# Estimates from a network trained on simulations for real and hypothetical materials (not simulated directly)

BaSiN2 [#15]; ML-r2SCAN+rVV10 shifted to the HSE06 gap; direct absorption at 589 nm: 0.0 per μm
GdH2I [R-3m]; ML-r2SCAN+rVV10 shifted to the HSE06 gap; direct absorption at 589 nm: 0.0 per μm
Na2SrZrS4 [P2/m]; ML-r2SCAN shifted to the HSE06 gap; direct absorption at 589 nm: 0.1 per μm
C16H14MnN2O5 [#2]; ML-r2SCAN+rVV10 shifted to the HSE06 gap; direct absorption at 589 nm: 0.0 per μm